Estimates for ideal, clean interfaces

R-3m PdCoO<sub>2</sub>(01-12)/P-43n Ag<sub>3</sub>PO<sub>4</sub>(110) junction by ML-estimated r2SCAN+rVV10 (remark: this method failed a lab check: work of separation) → work of separation per unit area 1.11 J/m²